## tetragonal Ca₂In₉Ga [P4/mmm]
ML-DFT (r2SCAN) results
plasma frequency ω_p: 5.9 eV

## cubic Cr₂AsN [Fm3̄m]
ML-DFT (r2SCAN) results
plasma frequency ω_p: 2.8 eV

## monoclinic Ti₅Nb₂Mo₃Ru₄W₂ [Cm]
ML-DFT (r2SCAN) results
plasma frequency ω_p: 4.4 eV

## Ni8As [I4/mmm]
ML-DFT (r2SCAN) results
plasma frequency ω_p: 4.6 eV

## cubic Zr₆ZnCu₅ [Pm3̄]
ML-DFT (r2SCAN) results
plasma frequency ω_p: 2.8 eV

## Ca7YH7Ru21Pb3 [Pa-3]
ML-DFT (r2SCAN) results
plasma frequency ω_p: 2.4 eV

## monoclinic La₈Co₃Rh [Cm]
ML-DFT (r2SCAN) results
plasma frequency ω_p: 2.0 eV

## SmPt2B2 [Fddd]
ML-DFT (r2SCAN) results
plasma frequency ω_p: 3.8 eV